Estimates from a network trained on simulations for known or invented materials (not calculations)

| crystal | symmetry | method | remark | estimated direct band gap [eV] |
|---|---|---|---|---|
| (PO2)AsF6 | C2/m, No. 12 | ML-HSE06 | - | 7.18 |
| ZnGeF6 | Fm-3m, No. 225 | ML-r2SCAN | - | 5.28 |
| Cs9AsTe3 | P2/m | ML-HSE06 | - | 1.39 |
| GaSiS3 | P-31m, No. 162 | ML-r2SCAN+rVV10 | - | 2.08 |
| RbLi4Cl5 | Immm, No. 71 | ML-HSE06 | - | 6.75 |
| LuAl2AsN2 | Pnma, No. 62 | ML-r2SCANh | - | 1.87 |
| PbMn2V4O12 | C2, No. 5 | ML-HSE06 | - | 2.62 |
| KLaPb2Br4F4 | P2_12_12, No. 18 | ML-HSE06 | - | 4.64 |
| Rb4ZnP2 | R-3m | ML-HSE06 | - | 1.63 |
| Sr2Si2Ag4MoO9 | P-1 | ML-r2SCAN | - | 0.65 |
| CaCdSn2As4 | I-4 | ML-GW (G0W0 from r2SCAN) | - | 0.91 |
| Tb3InTe6 | Pnnm, No. 58 | ML-HSE06 | 4f levels left out | 0.73 |